Estimated by a model fitted to DFT

surrogate r2SCAN+rVV10 run on Pnma NiGe(001)/Pm-3m ScRh3(100) stack finished: work of separation = 3.9 J m⁻²